Properties predicted by machine learning for possibly hypothetical materials (not simulated directly).

In0.375Al0.625As0.4375Sb0.5625/Al0.3125Ga0.6875As0.375Sb0.625 on InP(001)
functional: ML-HSE06+SOC
remark: this method failed a lab check
valence-band offset (first layer minus the second layer): -0.07 eV

(111̄)-oriented Ge₃Pt₄Sb surface (P2₁)
functional: ML-DFT (PBEsol)
specific surface energy: 0.88 J/m²